# Neural-network predictions for possibly hypothetical materials

ML-r2SCAN+rVV10 run on spinel-type ZnAl2O4 (001)–Cr (110) interface (remark: this method failed a lab check) finished: interfacial cleavage energy = 1.4 J/m²
ML-r2SCAN+rVV10 run on B-terminated CuAl2-type Ta2B (001)–Pb (001) interface (remark: this method failed a lab check) finished: interfacial cleavage energy = 1.7 J/m²
ML-r2SCAN+rVV10 run on fluorite-type BaF2 (111)–Ir (001) interface (remark: this method failed a lab check) finished: interfacial cleavage energy = 0.7 J/m²
ML-r2SCAN+rVV10 run on anti-CdI2-type Ta2C (01−11)–Cu (001) interface (remark: this method failed a lab check) finished: interfacial cleavage energy = 3.5 J/m²
ML-r2SCAN+rVV10 run on SiO2 (001) (α-cristobalite type)–Re (0001) interface (remark: this method failed a lab check) finished: interfacial cleavage energy = 2.3 J/m²
ML-r2SCAN+rVV10 run on ThH2-type Pt2Si (101)–Ti (0001) interface (remark: this method failed a lab check) finished: interfacial cleavage energy = 4.4 J/m²
ML-r2SCAN+rVV10 run on Fe(110) on LiF(110) (rock salt structure) (remark: this method failed a lab check) finished: interfacial cleavage energy = 0.7 J/m²
ML-r2SCAN+rVV10 run on rock salt-type ZrN (110)–CoAl (110) interface (remark: this method failed a lab check) finished: interfacial cleavage energy = 3.2 J/m²
ML-r2SCAN+rVV10 run on molybdenum disilicide-type WSi2 (001)–Ir (001) interface (remark: this method failed a lab check) finished: interfacial cleavage energy = 5.5 J/m²
ML-r2SCAN+rVV10 run on Rh(111) on MoB2(01−12) (rhombohedral MoB2 structure) (remark: this method failed a lab check) finished: interfacial cleavage energy = 4.3 J/m²
ML-r2SCAN+rVV10 run on B-type pentoxide-type Ta2O5 (110)–Rh (001) interface (remark: this method failed a lab check) finished: interfacial cleavage energy = 1.5 J/m²
ML-r2SCAN+rVV10 run on Sr(111) on Re-ended ReB2(0001) (rhenium diboride structure) (remark: this method failed a lab check) finished: interfacial cleavage energy = 2.0 J/m²
ML-r2SCAN+rVV10 run on TiSi2 (111) (C54 type)–Nb (110) interface (remark: this method failed a lab check) finished: interfacial cleavage energy = 4.0 J/m²
ML-r2SCAN+rVV10 run on rutile-type SnO2 (100)–CuZn (110) interface (remark: this method failed a lab check) finished: interfacial cleavage energy = 1.3 J/m²
ML-r2SCAN+rVV10 run on N-terminated antiperovskite-type Ti3AlN (001)–Fe (110) interface (remark: this method failed a lab check) finished: interfacial cleavage energy = 3.5 J/m²
ML-r2SCAN+rVV10 run on CuAu(101) on Ti2N(111) (anti-rutile structure) (remark: this method failed a lab check) finished: interfacial cleavage energy = 2.7 J/m²